Surrogate-model predictions

## Cu₃Au(111)/N-terminated antiperovskite-structured Ti₃AlN(111)
estimated r2SCAN+rVV10 results
remark: this method has passed no lab check, and failed one on pairs that react
W_sep: 2.48 J/m2

## F-43m InAs(110)/Pnma CaTiO₃(001)
estimated r2SCAN+rVV10 results
W_sep: 0.55 J/m2

## P2₁/c ZnAs₂(100)/Fm-3m SrO(100)
estimated r2SCAN+rVV10 results
W_sep: 0.41 J/m2

## Pb(111)/rock salt-structured HfC(001)
estimated r2SCAN+rVV10 results
remark: this method has passed no lab check, and failed one on pairs that react
W_sep: 1.42 J/m2

## Cmce CoGe₂(201)/Cmcm LaRh(010)
estimated r2SCAN+rVV10 results
W_sep: 2.3 J/m2

## Cmce LaOS(110)/P6₃mc MgTe(10-10)
estimated r2SCAN+rVV10 results
W_sep: 0.74 J/m2

## F-43m AlAs(111)B on R-3m MgAl2Se4(0001)
estimated r2SCAN+rVV10 results
W_sep: 0.4 J/m2

## Imma Zn₂SnO₄(001) [spinel (100)]/R-3m NaRhO₂(10-14)
estimated r2SCAN+rVV10 results
W_sep: 2.41 J/m2

## CoAl(110) on Li2O(111) (antifluorite structure)
estimated r2SCAN+rVV10 results
remark: this method failed a lab check: a work of adhesion's change between two substrates
W_sep: 0.62 J/m2

## Ir(111)/CuAl2-structured Ta₂Si(112)
estimated r2SCAN+rVV10 results
remark: this method has passed no lab check, and failed one on pairs that react
W_sep: 5.09 J/m2

## R-3 CaSnO₃(10-14)/I4₁/amd TiO₂(112)
estimated r2SCAN+rVV10 results
W_sep: 1.2 J/m2

## I4/mmm Y2BiO2(103) on P-421m BaTe3(101)
estimated r2SCAN+rVV10 results
remark: this method failed a lab check: work of separation
W_sep: 0.84 J/m2

## Fm-3m RbI(110)/Ibam Ba₂ZnBi₂(110)
estimated r2SCAN+rVV10 results
W_sep: 0.47 J/m2

## Im-3m Na(110) on I41/amd ZrSiO4(110)
estimated r2SCAN+rVV10 results
remark: this method failed a lab check: work of separation
W_sep: 0.67 J/m2

## I-4 Ni3P(100) on R-3c Zr3O(11-23)
estimated r2SCAN+rVV10 results
W_sep: 4.03 J/m2

## Y(0001)/lithiophosphate-structured Li₃PO₄(010)
estimated r2SCAN+rVV10 results
remark: this method failed a lab check: a work of adhesion's change between two substrates
W_sep: 0.78 J/m2

## P4/mbm Hf₃Ge₂(110)/Fd-3m LaNi₂(110)
estimated r2SCAN+rVV10 results
W_sep: 3.56 J/m2

## Im-3m V(110) on P63/mmc CuS(0001)
estimated r2SCAN+rVV10 results
W_sep: 4.98 J/m2

## P6/mmm NbAu₂(10-10)/P-3m1 SrMg₂As₂(10-11)
estimated r2SCAN+rVV10 results
remark: this method failed a lab check: work of separation
W_sep: 1.76 J/m2

## Pmmn RuB₂(110)/Pm-3m BaNbO₃(100)
estimated r2SCAN+rVV10 results
W_sep: 2.04 J/m2

## I4/mcm Mo₅Ge₃(101)/F-43m ZrCoBi(110)
estimated r2SCAN+rVV10 results
remark: this method failed a lab check: work of separation
W_sep: 2.54 J/m2

## R-3m PdCoO₂(0001)/P-4m2 InGaAs₂(001) [zincblende (100)]
estimated r2SCAN+rVV10 results
remark: this method failed a lab check: work of separation
W_sep: 2.98 J/m2

## Pnma Ir₂Si(100)/Cmc2₁ BaZnF₄(110)
estimated r2SCAN+rVV10 results
remark: this method failed a lab check: work of separation
W_sep: 0.71 J/m2

## C2/c Pd₅B₂(100)/P2₁2₁2 Pd₇Se₄(100)
estimated r2SCAN+rVV10 results
W_sep: 2.78 J/m2